Estimated by a model fitted to DFT

Ti<sub>3</sub>AlC (100)/FeSe<sub>2</sub> (101)
functional: ML-estimated r²SCAN+rVV10
remark: this method failed a lab check: work of separation
ideal work of separation (W<sub>sep</sub>): 2.6 J/m²

Re (0001)/NdGaO<sub>3</sub> (110)
functional: ML-estimated r²SCAN+rVV10
remark: this method failed a lab check: work of separation
ideal work of separation (W<sub>sep</sub>): 1.8 J/m²

Li<sub>2</sub>Se (111)/Li<sub>3</sub>P (0001)
functional: ML-estimated r²SCAN+rVV10
ideal work of separation (W<sub>sep</sub>): 1 J/m²

ZrB<sub>2</sub> (10-11)/Pd<sub>3</sub>S (110)
functional: ML-estimated r²SCAN+rVV10
ideal work of separation (W<sub>sep</sub>): 3.6 J/m²

NdSb (100)/bcc W (110)
functional: ML-estimated r²SCAN+rVV10
ideal work of separation (W<sub>sep</sub>): 2.5 J/m²

Pt (001)/YF<sub>3</sub> (010)
functional: ML-estimated r²SCAN+rVV10
remark: this method failed a lab check: a work of adhesion's change between two substrates
separation work: 0.5 J/m²

PtGe<sub>2</sub> (110)/Fe<sub>3</sub>C (110)
functional: ML-estimated r²SCAN+rVV10
ideal work of separation (W<sub>sep</sub>): 2.8 J/m²

Pb (111)/MgWO<sub>4</sub> (−111)
functional: ML-estimated r²SCAN+rVV10
remark: this method failed a lab check: a work of adhesion's change between two substrates
separation work: 0.4 J/m²

YGa<sub>2</sub> (10-11)/ZnCN<sub>2</sub> (110)
functional: ML-estimated r²SCAN+rVV10
remark: this method failed a lab check: work of separation
ideal work of separation (W<sub>sep</sub>): 0.8 J/m²

P6422 TaSi2(0001) on Fm-3m CsF(110)
functional: ML-estimated r²SCAN+rVV10
remark: this method failed a lab check: work of separation
ideal work of separation (W<sub>sep</sub>): 0.9 J/m²

MgTa<sub>2</sub>O<sub>6</sub> (100)/CaTe (100)
functional: ML-estimated r²SCAN+rVV10
ideal work of separation (W<sub>sep</sub>): 0.9 J/m²

PrCd (111)/W<sub>2</sub>C (010)
functional: ML-estimated r²SCAN+rVV10
ideal work of separation (W<sub>sep</sub>): 3.6 J/m²

PtSb (10-11)/ScTe (10-10)
functional: ML-estimated r²SCAN+rVV10
ideal work of separation (W<sub>sep</sub>): 1.1 J/m²

HfRu (100)/RuO<sub>2</sub> (110)
functional: ML-estimated r²SCAN+rVV10
ideal work of separation (W<sub>sep</sub>): 6.2 J/m²

Cr<sub>5</sub>B<sub>3</sub> (112)/IrGe<sub>4</sub> (10-10)
functional: ML-estimated r²SCAN+rVV10
ideal work of separation (W<sub>sep</sub>): 4.1 J/m²

HfIr<sub>3</sub> (110)/ZrSi (111)
functional: ML-estimated r²SCAN+rVV10
ideal work of separation (W<sub>sep</sub>): 4.5 J/m²